# Machine-learning estimates (not simulated directly)

orthorhombic Li5GeAs3 (space group Pnma, orthorhombic), temperature: 300 K / ML-r²SCAN+rVV10 / median phonon group velocity (heat-carrying modes): 2.42 km/s